Surrogate-model predictions for real and hypothetical materials (not calculations).

We ran ML-r2SCAN+rVV10 on AgGaHfS4 (Imma) and found that its shear modulus is 26 GPa.